Machine-learning estimates, not calculations

{"formula": "ScB₁₂ (110) grown on Cu₂SiS₃ (010)", "xc": "estimated r2SCAN+rVV10", "remark": "this method failed a lab check: work of separation", "work of separation [J/m²]": 2.46}
{"formula": "CdP₂ (100) grown on AlN (10-10)", "xc": "estimated r2SCAN+rVV10", "work of separation [J/m²]": 1.56}